Estimated by a model fitted to DFT

formula, symmetry, system, functional, result
alpha-GaN, -, "Cu_i interstitial beside an extra, interstitial copper atom", surrogate HSE06, pair binding energy at total charge +3 -0.6 eV
monoclinic ZrO2, -, Si_Zr-Na_i complex, ML-estimated HSE06, binding energy (positive if they attract) (Si_Zr(-2) + Na_i(+1) → Si_Zr–Na_i(-1)) 1.17 eV
diamond (C), -, one N atom in an interstitial position next to the Cr_i defect, estimated HSE06, neutral complex dissociation energy 4.78 eV
monoclinic HfO2, -, N on O's site next to interstitial N, ML-HSE06, binding energy (positive if they attract) (N_O(+2) + N_i(+2) → N_O–N_i(+4)) 0.96 eV
4H-SiC, -, nearest-neighbour configuration of As substituting for Si and Cu at an interstitial site, surrogate HSE06, fixed-charge binding energy (q = +1) 0.18 eV
zinc-blende GaSb, F-43m, nearest-neighbour pair of a single Y atom replacing Ga and interstitial K, surrogate HSE06, neutral-state association energy 0.11 eV
alpha-Al2O3, -, 1NN complex of Li substituting for Al with an interstitial Li atom, ML-HSE06, binding energy (positive if they attract) (Li_Al(+1) + Li_i(+1) → Li_Al–Li_i(+2)) 0.31 eV
cubic Y2O3, Ia-3, interstitial Co next to interstitial Li, ML-estimated HSE06, binding energy (positive if they attract) (Co_i(+3) + Li_i(+1) → Co_i–Li_i(+4)) -0.7 eV
bixbyite scandium(III) oxide, -, aluminum replacing scandium paired with vanadium in an interstitial position, ML-estimated HSE06, pairing energy (energy released on pairing) for Al_Sc⁰ + vanadiumᵢ⁰ → (Al_Sc-vanadiumᵢ)⁰ 0.58 eV
quartz-type GeO2, -, nearest-neighbor pair of Ti replacing a Ge atom and Te substituting for O, ML-predicted HSE06, binding energy (attraction positive) for Te_O(+1) + Ti_Ge(0) → Te_O–Ti_Ge(+1) 0.61 eV
beta-Si3N4, P63/m, O_N-Y_Si pair, ML-HSE06, fixed-charge binding energy (q = +1) 1.26 eV
Ge-I, -, "extra, interstitial K atom beside a Te_Ge substitution", estimated HSE06, binding energy (positive if they attract) (Te_Ge(+2) + K_i(+1) → Te_Ge–K_i(+3)) -0.5 eV
zinc-blende AlAs, -, V_As-Fe_i complex, ML-HSE06, binding energy (attraction positive) for v_As(+1) + Fe_i(+1) → v_As–Fe_i(+2) 0.65 eV
cubic CaF2, -, Ti_Ca substitution paired with Y at a Ca site, ML-HSE06, binding energy (positive if they attract) (Ti_Ca(0) + Y_Ca(0) → Ti_Ca–Y_Ca(0)) 0.63 eV
CuAu-I ordered InGaAs2, -, "nearest-neighbour pair of the Ti_In substitutional defect and an extra Cu atom between lattice sites, an ordered alloy", ML-HSE06, binding energy of the pair in charge state +2 -0.25 eV
diamond cubic Si, Fd-3m, nearest-neighbour pair of substitutional Fe on the Si site and the Cu interstitial, ML-HSE06, binding energy (attraction positive) for Fe_Si(0) + Cu_i(+1) → Fe_Si–Cu_i(+1) 0.43 eV
wurtzite ZnO, P63mc, Al_Zn substitution next to substitutional Be on the Zn sublattice, surrogate HSE06, binding energy for Al_Zn(+1) + Be_Zn(0) → Al_Zn–Be_Zn(+1) -0.02 eV
β-Ga2O3, -, one Y atom in place of a host Ga atom and the Ga_i defect on neighbouring sites, ML-predicted HSE06, binding energy evaluated at the conduction band's bottom 0.23 eV
2H-WSe2, P63/mmc, interstitial Ni directly beside Si at a site normally held by W, estimated HSE06, binding energy for Si_W(-1) + Ni_i(+1) → Si_W–Ni_i(0) 0.85 eV
wurtzite AlN, P63mc, Cd_Al-Nb_Al complex, ML-HSE06, binding energy (positive if they attract) (Fermi level at mid-gap) 1.18 eV
fluorite CeO2, -, substitutional Li on the Ce site and a single Ag atom replacing Ce on neighbouring sites, surrogate HSE06, binding energy of the +1 complex 1.2 eV
bulk hexagonal BN, -, one Y atom in place of a host B atom directly beside a single B vacancy, estimated HSE06, complex binding energy for total charge -2 2.89 eV
wurtzite BeO, P63mc, Li_Be-Se_O complex, ML-HSE06, Fermi-level-dependent binding energy at mid-gap 0.08 eV
rhombohedral LaAlO3, -, 1NN complex of Na substituting for La with one Ca atom in place of a host Al atom, estimated HSE06, binding energy of the pair in charge state 0 1.3 eV
tetragonal SrTiO3, I4/mcm, vacancy left by a missing Ti atom as a nearest neighbour of Zr substituting for Ti, ML-HSE06, neutral complex dissociation energy -0.05 eV
molybdenite (MoS2), P63/mmc, F_S-Zr_Mo complex, surrogate HSE06, binding energy of the neutral pair 2.12 eV
cuprite Cu2O, -, Mg_Cu-Sb_Cu complex, ML-HSE06, binding energy (positive if they attract) (Mg_Cu(+1) + Sb_Cu(0) → Mg_Cu–Sb_Cu(+1)) 0.43 eV
c-In2O3, -, Ga_In-Re_In complex, ML-predicted HSE06, binding energy in the neutral charge state 0.1 eV
zinc-blende InP, -, 1NN complex of one B atom in place of a host In atom with B substituting for In, ML-HSE06, complex binding energy for total charge 0 -0.24 eV
cubic BAs, -, Mg on the B site paired with the B vacancy, surrogate HSE06, charge-conserving binding energy for Mg_B(-1) + v_B(0) → Mg_B–v_B(-1) 0.81 eV
"Hf0.5Zr0.5O2 in hafnia's polar orthorhombic form, with Hf and Zr in alternate (001) planes", -, Ti in place of one Hf atom beside Ta replacing a Hf atom, estimated HSE06, binding energy evaluated at the host's own trapped hole's level -0.06 eV
zinc-blende SiGe, -, "calcium atom occupying a germanium site next to antimony at a silicon site, an ordered alloy", estimated HSE06, binding energy with the Fermi level at the valence band's top 0.59 eV